Surrogate-model predictions

formula, symmetry, system, theory, remark, result
HfO2, Pca21, C_O-Re_Hf pair, ML-HSE06, -, binding energy (positive if they attract) (C_O(-1) + Re_Hf(+1) → C_O–Re_Hf(0)) 2.08 eV
cubic BN, -, nearest-neighbor pair of Hf substituting for B and Ga on the B site, estimated HSE06, -, binding energy (positive if they attract) (Ga_B(0) + Hf_B(0) → Ga_B–Hf_B(0)) 0.52 eV
wurtzite AlN, P63mc, Zr_Al-Al_i complex, estimated HSE06, -, pair binding energy for a Fermi level at mid-gap -0.63 eV
4H-SiC, -, As substituting for Si as a nearest neighbour of the Ti_C substitutional defect, surrogate HSE06, shallow levels aren't counted, ε(+1/0) referenced to the valence band edge 2.47 eV